## VFe contact on InGaP2(001)
ML-r2SCAN with HSE06 band edges results
remark: this method failed a lab check
electron Schottky barrier: 0.75 eV

## Ru2B3 contact on boron phosphide (001)
ML-r2SCAN with HSE06 band edges results
remark: this method failed a lab check
electron Schottky barrier: 1.23 eV

## NiGa contact on germanium(110)
ML-r2SCAN with HSE06 band edges results
remark: this method failed a lab check
electron Schottky barrier: 0.55 eV

## HfMo2 contact on gallium nitride (0001)
ML-r2SCAN with HSE06 band edges results
remark: this method failed a lab check
electron Schottky barrier: 0.84 eV

## HfOs contact on gallium nitride (000-1)
ML-r2SCAN with HSE06 band edges results
remark: this method failed a lab check
electron Schottky barrier: 1.13 eV

## Gd3Si5 contact on cadmium telluride (001)
ML-r2SCAN with HSE06 band edges results
remark: this method failed a lab check; 4f levels left out
electron Schottky barrier: 0.23 eV

## ScZn on CdTe(110)
ML-r2SCAN with HSE06 band edges results
remark: this method failed a lab check
electron Schottky barrier: -0.09 eV

## Mg5Ga2 on ZnS(110)
ML-r2SCAN with HSE06 band edges results
remark: this method failed a lab check
electron Schottky barrier: 1.11 eV

## Hf3Si2 on F-terminated diamond(110)
ML-r2SCAN with HSE06 band edges results
remark: this method failed a lab check
electron Schottky barrier: 0.73 eV

## YGa6 contact on zinc selenide (001)
ML-r2SCAN with HSE06 band edges results
remark: this method failed a lab check
electron Schottky barrier: 0.59 eV

## Mg2Y contact on silicon(100)
ML-r2SCAN with HSE06 band edges results
remark: this method failed a lab check
electron Schottky barrier: 0.12 eV

## FeGe on 3C-SiC(110)
ML-r2SCAN with HSE06 band edges results
remark: this method failed a lab check
electron Schottky barrier: 0.48 eV

## Y2Au on GaP(110)
ML-r2SCAN with HSE06 band edges results
remark: this method failed a lab check
electron Schottky barrier: 1.03 eV

## HfIr3 contact on 4H-SiC(0001)
ML-r2SCAN with HSE06 band edges results
remark: this method failed a lab check
electron Schottky barrier: 1.42 eV

## titanium monoboride contact on InAlAs2(110)
ML-r2SCAN with HSE06 band edges results
remark: this method failed a lab check
electron Schottky barrier: 0.41 eV

## TiCu contact on α-Ga2O3(0001)
ML-r2SCAN with HSE06 band edges results
remark: this method failed a lab check
electron Schottky barrier: 0.00 eV

## TaNi2 contact on silicon(110)
ML-r2SCAN with HSE06 band edges results
remark: this method failed a lab check
electron Schottky barrier: 0.52 eV

## Au2Ga contact on zinc sulfide (001)
ML-r2SCAN with HSE06 band edges results
remark: this method failed a lab check
electron Schottky barrier: 1.51 eV

## titanium monosulfide contact on aluminum antimonide (110)
ML-r2SCAN with HSE06 band edges results
remark: this method failed a lab check
electron Schottky barrier: 1.13 eV

## YRh5 contact on InAlAs2(001)
ML-r2SCAN with HSE06 band edges results
remark: this method failed a lab check
electron Schottky barrier: 0.46 eV

## hafnium nitride contact on AlGaN2(0001)
ML-r2SCAN with HSE06 band edges results
remark: this method failed a lab check
electron Schottky barrier: 1.59 eV

## GdSi2 on SiGe(110)
ML-r2SCAN with HSE06 band edges results
remark: this method failed a lab check; 4f levels left out
electron Schottky barrier: 0.87 eV

## RhPb contact on indium phosphide (110)
ML-r2SCAN with HSE06 band edges results
remark: this method failed a lab check
electron Schottky barrier: 0.39 eV

## scandium phosphide contact on germanium(110)
ML-r2SCAN with HSE06 band edges results
remark: this method failed a lab check
electron Schottky barrier: 0.48 eV

## dicopper antimonide contact on 3C-SiC(100)
ML-r2SCAN with HSE06 band edges results
remark: this method failed a lab check
electron Schottky barrier: 0.39 eV

## YCu2 on β-Ga2O3(100)
ML-r2SCAN with HSE06 band edges results
remark: this method failed a lab check
electron Schottky barrier: 0.08 eV

## AuSn contact on aluminum nitride (0001)
ML-r2SCAN with HSE06 band edges results
remark: this method failed a lab check
electron Schottky barrier: 2.34 eV

## Zr2Pd contact on gallium antimonide (110)
ML-r2SCAN with HSE06 band edges results
remark: this method failed a lab check
electron Schottky barrier: 0.27 eV

## Sc3CoC4 contact on germanium(100)
ML-r2SCAN with HSE06 band edges results
remark: this method failed a lab check
electron Schottky barrier: 0.36 eV

## scandium monoselenide contact on 4H-SiC(000-1)
ML-r2SCAN with HSE06 band edges results
remark: this method failed a lab check
electron Schottky barrier: 2.26 eV

## MgPd contact on cadmium selenide (0001)
ML-r2SCAN with HSE06 band edges results
remark: this method failed a lab check
electron Schottky barrier: -0.27 eV

## Ni5Ga3 contact on InGaAs2(110)
ML-r2SCAN with HSE06 band edges results
remark: this method failed a lab check
electron Schottky barrier: -0.10 eV